Mg12Zn3TcSe16 [I-43m] by ML-HSE06, on the structure from r²SCAN+rVV10, of the electrons alone, at long wavelengths → double refraction 0.001
Th(CN$_{2}$)$_{2}$ [R-3, #148] by ML-DFT (r2SCAN) → double refraction 0.475
HfAl4C4 [I4/m] by ML-hybrid DFT (HSE06) → double refraction 0.243
SbAs$_{3}$Te$_{6}$ [P1, #1] by ML-HSEsol, of the electrons alone, at long wavelengths → double refraction 1.244
Li$_{2}$CeAs$_{2}$ [P-3m1, #164] by ML-DFT (r2SCAN) → double refraction 0.684
Ba$_{6}$SmY$_{6}$ScSe$_{12}$S$_{6}$ [P-1, #2] by ML-hybrid DFT (HSE06) → double refraction 0.049
SrCr2Ga4Fe2O12 [C2221] by ML-hybrid DFT (HSE06) → double refraction 0.039
BaNi$_{2}$V$_{2}$O$_{8}$ (barium nickel vanadate) [I4$_{1}$/acd, #142] by ML-DFT (r2SCAN) → double refraction 0.023
Ag$_{2}$BeSiTe$_{4}$ [I-4, #82] by ML-HSEsol, of the electrons alone, at long wavelengths → double refraction 0.031
LiHfBiTeS3 [P21] by ML-hybrid DFT (HSE06) → double refraction 0.568
EuBi2O4Cl [P4/mmm] by ML-hybrid DFT (HSE06) → double refraction 0.156
Sr$_{2}$InSbO$_{6}$ [P2$_{1}$/c, #14] by ML-DFT (r2SCAN) → double refraction 0.009